Estimates for ideal, clean interfaces

- bcc W (100) on a cubic BP (110) substrate: ML-predicted r²SCAN+rVV10 (remark: this method failed a lab check: work of separation) ideal work of separation (W_sep) 4.1 J/m²
- rutile IrO2 (101) on a CaCu5-type ThIr5 (10-10) substrate: ML-predicted r²SCAN+rVV10 ideal work of separation (W_sep) 4.2 J/m²
- C2/m NbTe2(10-1) on Pnnm CuSe2(010): ML-predicted r²SCAN+rVV10 ideal work of separation (W_sep) 0.4 J/m²
- antiperovskite Ti3InN (111) on a hexagonal Zr (0001) substrate: ML-predicted r²SCAN+rVV10 ideal work of separation (W_sep) 3.8 J/m²
- Pnnm PtGe2(110) on R-3c AlF3(10-14): ML-predicted r²SCAN+rVV10 (remark: this method failed a lab check: work of separation) ideal work of separation (W_sep) 0.3 J/m²
- Pbam Ru5Si3(010) on Pm-3m ScPt3(100): ML-predicted r²SCAN+rVV10 ideal work of separation (W_sep) 4 J/m²
- orthorhombic AuSn4 (001) on an orthorhombic CsCuO (110) substrate: ML-predicted r²SCAN+rVV10 (remark: this method failed a lab check: work of separation) ideal work of separation (W_sep) 0.4 J/m²
- hexagonal NbB2 (10-11) on a hexagonal Ru (0001) substrate: ML-predicted r²SCAN+rVV10 ideal work of separation (W_sep) 4.2 J/m²